{"formula": "Y2SiTe(10-14)", "sg": "R-3m, no. 166", "xc": "an ML model of the study of adsorption in HSE06 (starting from r²SCAN's structures)", "adsorption energy E_ads of O at the HSE06 level [eV]": -1.2}
{"formula": "La3Ge5(111)", "sg": "Cmcm, no. 63", "xc": "ML-RPBE", "RPBE ΔE_ads(*O) [eV]": -1.4}
{"formula": "NiZnP(110)", "sg": "F-43m, no. 216", "xc": "ML-RPBE", "CO adsorption energy (RPBE) [eV]": -1.1}
{"formula": "NiIrO4", "sg": "Cmmm", "case": "(331) surface", "xc": "ML-DFT (r2SCAN)", "adsorption energy E_ads of H at the r2SCAN level [eV]": -1.7}
{"formula": "Ca2YRuO6(010)", "sg": "C2/m, no. 12", "xc": "an ML model of the study of adsorption in HSE06 (starting from r²SCAN's structures)", "H2O adsorption energy (HSE06) [eV]": -1.1}
{"formula": "CrMo2P4", "sg": "Immm", "case": "(112) surface", "xc": "an ML model of the study of adsorption in HSE06+D4 (starting from r²SCAN+rVV10's structures)", "NH3 adsorption energy (HSE06+D4) [eV]": -1.3}
{"formula": "I2SbSe2", "sg": "P63/mmc", "case": "(0001) surface", "xc": "ML-RPBE", "HCOO adsorption energy (RPBE) [eV]": 0.5}
{"formula": "Ni15AlSb4", "sg": "P4/mmm", "case": "(211) surface", "xc": "an ML model of the study of adsorption in HSE06+D4 (starting from r²SCAN's structures)", "adsorption energy of oxygen from HSE06 with the D4 dispersion correction [eV]": -0.4}
{"formula": "ScPd2Cu(211)", "sg": "Fm-3m, no. 225", "xc": "ML-RPBE", "RPBE ΔE_ads(*H) [eV]": -0.4}
{"formula": "La2AuHg2(105)", "sg": "I4/mmm, no. 139", "xc": "ML-RPBE", "CO adsorption energy (RPBE) [eV]": -0.9}
{"formula": "TiIr5Al4(100)", "sg": "P4/mmm, no. 123", "xc": "ML-DFT (r2SCAN)", "adsorption energy E_ads of H at the r2SCAN level [eV]": -1.0}
{"formula": "YNi2As2(103)", "sg": "I4/mmm, no. 139", "xc": "ML-RPBE", "RPBE ΔE_ads(*O) [eV]": -0.2}